Estimated by a model fitted to DFT

crystal	method	remark	ideal work of separation [J m⁻²]
vanadium aluminum carbide (0001) with a strontium(10-11) overlayer	estimated r2SCAN+rVV10	-	1.97
magnesium tetraboride (100) with a niobium digermanide (0001) overlayer	estimated r2SCAN+rVV10	this method failed a lab check: work of separation	1.93
zirconium nitride (100) with a ScPt(110) overlayer	estimated r2SCAN+rVV10	-	2.48
I-4 Ti3Ge(101) on Pca21 HfO2(210)	estimated r2SCAN+rVV10	this method failed a lab check: work of separation	2.22
PtCoO2(11-20) with a tantalum phosphide (101) overlayer	estimated r2SCAN+rVV10	-	2.83
I4/mmm TiGa3(101) on R-3m NaInSe2(11-20)	estimated r2SCAN+rVV10	this method failed a lab check: work of separation	1.42
ditantalum silicide (211) with a V6Si5(011) overlayer	estimated r2SCAN+rVV10	-	4.05
HfRu(110) with an YCo5(10-10) overlayer	estimated r2SCAN+rVV10	-	4.33